{"compound": "orthorhombic CaTi2O4(001) on a cubic Lu2O3(110) substrate", "method": "ML-r2SCAN+rVV10", "interface dipole (ID) [eV]": 1.10}